| Formula | Symmetry | Method | Specific heat at constant volume at 298 K [J g⁻¹ K⁻¹] |
|---|---|---|---|
| Y14Mg14ZnO36 | P42/m | ML-r2SCAN meta-GGA | 0.573 |
| Cs2PuO2Br4 | C2/m | ML-r2SCAN+rVV10 | 0.245 |